Calculated results with some random noise added

1. cubic yttrium oxide (space group Ia-3), H-Al pair (H_i–Al_Y): approximate HSE06 binding energy of the complex (isolated defects minus complex) for Al_Y^0 + H_i^+ -> (Al_Y–H_i)^+ 0.79 eV
2. HfSiO4 (space group I41/amd), Si on Hf's site next to a vacancy of Hf: approximate HSE06 (remark: Si_Hf–v_Hf(-4) may not be converged) transition level ε(4-/2-) measured from the VBM 2.03 eV
3. diamond cubic Si (space group Fd-3m), S on Si's site next to Sn on Si's site: approximate HSE06 transition level ε(+/2+) measured from the VBM 0.84 eV
4. corundum (alumina), Hf-Ga pair (Hf_Al–Ga_Al): approximate HSE06 (remark: some electrons of Ga_Al–Hf_Al(-3) may be the host's own) transition level ε(3-/-) measured from the VBM 8.39 eV
5. cubic scandium oxide, N-Mg pair (N_O–Mg_Sc): approximate HSE06 binding energy of the complex (isolated defects minus complex) for Mg_Sc^- + N_O^3+ -> (Mg_Sc–N_O)^2+ 1.76 eV
6. monoclinic hafnium oxide (space group P21/c), W-Sc pair (W_Hf–Sc_Hf): approximate HSE06 transition level ε(0/+) measured from the VBM 2.86 eV
7. monoclinic HZO (HfZrO4) (space group Pc), N-N pair (N_O–N_O), an ordered alloy: approximate HSE06 transition level ε(2+/3+) measured from the VBM 2.06 eV
8. 4H-SiC (space group P63mc), B on Si's site next to Be on Si's site: approximate HSE06 binding energy of the complex (isolated defects minus complex) for EF at the VBM 0.58 eV
9. cubic gallium arsenide (GaAs) (space group F-43m), N hopping between interstitial positions, zinc-blende, -1 charge state: approximate r2SCAN migration barrier for 3D percolation 1.6 eV
10. monoclinic gallium oxide, In-Cl pair (In_Ga–Cl_O): approximate HSE06 binding energy of the complex (isolated defects minus complex) for Fermi level at the host's own trapped hole's level 0.04 eV
11. rhombohedral lanthanum aluminate (LaAlO3) (space group R-3c), Cl hopping between interstitial positions, rhombohedral, -1 charge state: approximate r2SCAN (remark: The lowest form's or the saddle's largest moves, in the smaller cell and then in HSE06, add up to over 0.8 Å, so HSE06's value is less sure) migration barrier for 3D percolation 1.28 eV
12. wurtzite aluminum nitride, Ga-Ca pair (Ga_Al–Ca_Al): approximate HSE06 transition level ε(0/+) measured from the VBM 0.53 eV
13. cubic gallium antimonide (GaSb) (space group F-43m), C hopping between interstitial positions, zinc-blende, neutral: approximate r2SCAN migration barrier for 3D percolation 0.48 eV
14. h-boron nitride (space group P63/mmc), vacancy-Mg pair (v_N–Mg_B): approximate HSE06 binding energy of the complex (isolated defects minus complex) for Mg_B^- + v_N^0 -> (Mg_B–v_N)^- 3.91 eV
15. cubic boron arsenide (BAs) (space group F-43m), K hopping between interstitial positions, zinc-blende, +1 charge state: approximate HSE06 migration barrier for 3D percolation 1.44 eV
16. tetragonal tin dioxide (SnO2) (space group P42/mnm), Ru hopping between interstitial positions, rutile, +2 charge state: approximate HSE06 (remark: At the highest saddle the closed shell isn't the lowest electronic state; If the spin changes on the way, to 2 unpaired electrons, the barrier in r2SCAN could be as low as 1.88 eV) migration barrier for 3D percolation 2.63 eV